Machine-learning estimates, not calculations

Compound, Space group, System, Theory, Result
4H-SiC, P63mc, Ag on Si's site next to Mg on Si's site, ML-estimated HSE06, binding energy (positive if they attract) (Ag_Si(0) + Mg_Si(+1) → Ag_Si–Mg_Si(+1)) 0.32 eV
monoclinic HfO2, P21/c, nitrogen-nitrogen pair (N_O–N_i), ML-HSE06, binding energy (positive if they attract) (between neutral defects) 2.47 eV